Surrogate-model predictions

β-Ga2O3, complex of substitutional Li on the Ga sublattice and an extra, interstitial Ga atom; surrogate HSE06; complex binding energy, Li_Ga(-1) + Ga_i(+3) → Li_Ga–Ga_i(+2): 3.26 eV
3C-SiC, N-on-C substitution immediately neighbouring I on the Si sublattice; estimated HSE06; binding energy (positive if they attract) (I_Si(+1) + N_C(+1) → I_Si–N_C(+2)): 0.25 eV
2H-MoS2 in P63/mmc, nearest-neighbour configuration of a single Mn atom replacing Mo and Li on the Mo sublattice; ML-HSE06; pair binding energy (Li_Mo(-1) + Mn_Mo(0) → Li_Mo–Mn_Mo(-1)): 0.94 eV
HfSiO4 in I41/amd, complex of C in place of one Hf atom and an In_Hf substitution; ML-estimated HSE06; energy lowering upon pairing, C_Hf(0) + In_Hf(-1) → C_Hf–In_Hf(-1): 0.23 eV
wurtzite ZnO in P63mc, Cu on the Zn sublattice paired with Cd at a site normally held by Zn at nearest-neighbour distance; surrogate HSE06; binding energy for E_F pinned at the conduction band's bottom: 0.12 eV
zinc-blende GaP in F-43m, As on Ga's site next to interstitial Cu; ML-HSE06; complex binding energy for total charge +2: -0.19 eV
α-quartz SiO2, B occupying one Si site immediately neighbouring the O interstitial; ML-predicted HSE06; energy lowering upon pairing, B_Si(-1) + O_i(-2) → B_Si–O_i(-3): -1.65 eV
zinc-blende ZnSe, nearest-neighbor pair of a Cl atom at an interstitial site and a Ca atom occupying a Zn site; ML-HSE06; binding energy for E_F pinned at mid-gap: 0.34 eV
monoclinic HfO2 in P21/c, La_Hf substitutional defect in the first coordination shell of an extra Mn atom between lattice sites; ML-estimated HSE06; binding energy for all-neutral constituents: 3.25 eV
cubic diamond (C), first-neighbour pair formed by a single Ge atom replacing C and F on the C sublattice; ML-HSE06; binding energy (positive if they attract) (F_C(-2) + Ge_C(0) → F_C–Ge_C(-2)): 3.34 eV
wurtzite GaN, nearest-neighbour pair of interstitial Na and W occupying one Ga site; ML-HSE06; neutral binding energy: 0.48 eV
zinc-blende CdTe in F-43m, Br substituting for Te paired with an extra, interstitial K atom; ML-HSE06; binding energy with the Fermi level at the valence band's top: -0.22 eV
rhombohedral LaAlO3 in R-3c, nearest-neighbour configuration of an extra Li atom between lattice sites and Cd on the La sublattice; surrogate HSE06; binding energy (positive if they attract) (Cd_La(-1) + Li_i(+1) → Cd_La–Li_i(0)): 0.6 eV
rutile (TiO2), Ga in place of one O atom paired with a Hf_Ti substitution; ML-HSE06; binding energy for Ga_O(+3) + Hf_Ti(0) → Ga_O–Hf_Ti(+3): 0.01 eV
wurtzite BeO, B at a Be site paired with a C atom occupying an O site; estimated HSE06; binding energy of the pair in charge state -1: 3.46 eV
silicon, As_Si-Cl_Si pair; surrogate HSE06; binding energy (positive if they attract) (As_Si(+1) + Cl_Si(0) → As_Si–Cl_Si(+1)): 1.15 eV
baddeleyite (ZrO2), extra, interstitial Na atom beside an Al atom occupying a Zr site; ML-HSE06; binding energy (positive if they attract) (Fermi level at the host's own trapped hole's level): 0.4 eV
HfZrO4 in Pc, nearest-neighbour pair of one N atom in place of a host O atom and Li occupying one Hf site, an ordered alloy; ML-predicted HSE06; binding energy (positive if they attract) (between neutral defects): 4.01 eV
SiGe, ordered as zinc blende (the real alloy is random), Sb on Si's site next to interstitial Fe; estimated HSE06; binding energy for all-neutral constituents: 0.05 eV
θ-Al2O3, Al atom at an interstitial site beside a Re_Al substitution; surrogate HSE06; binding energy (positive if they attract) (Fermi level at the valence band's top): -2.52 eV
rutile SnO2 in P42/mnm, F_O-Si_O complex; surrogate HSE06; binding energy (positive if they attract) (F_O(+1) + Si_O(0) → F_O–Si_O(+1)): 0.47 eV
β-Si3N4 in P63/m, nearest-neighbour configuration of the Hf_Si substitutional defect and a single N vacancy; ML-HSE06; binding energy associated with Hf_Si(0) + v_N(0) → Hf_Si–v_N(0): 1.78 eV
h-BN in P63/mmc, Fe_i-H_i pair; ML-predicted HSE06; energy lowering upon pairing, Fe_i(+1) + H_i(+1) → Fe_i–H_i(+2): -0.89 eV
bixbyite In2O3, C on O's site next to I on O's site; ML-HSE06; association energy for C_O(+4) + I_O(+1) → C_O–I_O(+5): -1 eV
CaF2 in Fm-3m, single Be atom replacing Ca as a nearest neighbour of Be substituting for Ca; estimated HSE06; binding energy (attraction positive) for Be_Ca(0) + Be_Ca(0) → Be_Ca–Be_Ca(0): 0.47 eV
zinc-blende GaAs in F-43m, Ta on Ga's site next to Te on As's site; estimated HSE06; binding energy (positive if they attract) (Ta_Ga(0) + Te_As(+1) → Ta_Ga–Te_As(+1)): 0.31 eV
InGaZnO4 in P2/m, complex of iron on the indium site and lanthanum on the indium site, an ordered alloy; surrogate HSE06; binding energy evaluated at the valence band's top: 0.12 eV
orthorhombic Si2N2O, first-neighbour pair formed by an interstitial Co atom and the Mg_Si substitutional defect; ML-HSE06; E_B (neutral): 6.12 eV
2H-WSe2, nearest-neighbour configuration of Na occupying one W site and the V_W defect; ML-predicted HSE06; neutral-state association energy: 2.54 eV
cubic BAs in F-43m, complex of a Br atom occupying an As site and Cl substituting for As; surrogate HSE06; neutral complex dissociation energy: 0.64 eV
litharge-type SnO, Nb on Sn's site next to Zn on Sn's site; ML-HSE06; binding energy (positive if they attract) (Nb_Sn(+1) + Zn_Sn(-1) → Nb_Sn–Zn_Sn(0)): 0.43 eV
wurtzite AlN in P63mc, Zr occupying one Al site and As occupying one N site side by side; ML-predicted HSE06; energy lowering upon pairing, As_N(0) + Zr_Al(0) → As_N–Zr_Al(0): 0.41 eV